Properties predicted by machine learning for real and hypothetical materials (not first-principles results):

| Crystal | Space group | Case | Functional | Remark | Acceptor ionization energy (0/-) [eV] |
|---|---|---|---|---|---|
| Hf(SeO3)2 | P21/c | interstitial O | ML-HSE06 hybrid DFT | further charges may be stable | 2.4 |